Approximate values: calculated results with some random noise added.

Estimated (2+/+) charge transition level above the VBM for a defect pair of a N-on-O antisite and a N-on-O antisite (N_{O}–N_{O}) in disilicon dinitride oxide (Cmc21, no. 36) (approximate DFT-HSE06): about 0.1 eV.
The predicted Schottky barrier Φp for a Hf/SiGe(100) Schottky contact, using approximate r2SCAN with HSE06 band edges, is 1.37 eV.
In the approximate r2SCAN+rVV10 with HSE06 band edges description of a vertical Mo0.5W0.5Te2/ZrS2 heterostructure of monolayers (remark: unreliable, as it has next to no gap), the conduction-band edge of the top layer above that of the bottom layer is 1.47 eV.
For reference, the approximate DFT-r2SCAN (+/2-) charge transition level above the VBM for an oxygen–titanium divacancy (V_{O}–V_{Ti}) in anatase (titania) (remark: the host may rearrange around v_O–v_Ti(+1)) is 1.20 eV.
Question: For a Mo Σ3(111) grain boundary with C at interstitial site 1 (3-fold supercell), what is the segregation energy per point defect in approximate DFT-r2SCAN? Answer: -2.7 eV.
Approximate r2SCAN+rVV10 with HSE06 band edges conduction-band edge of the top layer above that of the bottom layer for a vertical BiTeI/HfNCl heterostructure of monolayers: about -1.1 eV.
The approximate dielectric-dependent hybrid+SOC prediction for the valence-band edge of the first layer above that of the second layer of PbHf0.75Ge0.25O3/PbHfO3, coherently strained to (001)-oriented PbHfO3 is 0.08 eV.
The approximate r2SCAN+rVV10 with HSE06 band edges result for the conduction-band edge of the film above that of the substrate of a SrSb2O6(10-11)/zinc-blende BN(110) stack is about -3.48 eV.
Our approximate r2SCAN+rVV10 with HSE06 band edges estimate of the valence-band edge of the bottom layer above that of the top layer for a vertical InOBr/InSe heterostructure of monolayers (remark: this method failed a lab check: barrier for holes) is about 1.2 eV.
The predicted E(d = 4.41 Å) − E(nearest pair) for q = +1 (lowest found) for As on Ge's site next to Si on Ge's site in rutile GeO2 (P42/mnm), using approximate DFT-r2SCAN, is about -0.09 eV.
Here the valence-band edge of the bottom layer above that of the top layer for a vertical MoSSe/ZrSe2 heterostructure of monolayers (remark: this method failed a lab check: barrier for holes) is given by approximate r2SCAN+rVV10 with HSE06 band edges as -0.2 eV.
